Machine-learning estimates, not calculations

Al2O3 (C2/m), C migration by the interstitial mechanism, θ-phase, charge +4; estimated r2SCAN; migration barrier 1.67 eV